ML-r2SCAN+rVV10, against HSE06's band edges predicts that Sb on Te's site in Mg2Zn2Te3Se (space group P-43m) has a distance of the deepest charge transition level from the closer band edge of 0.98 eV.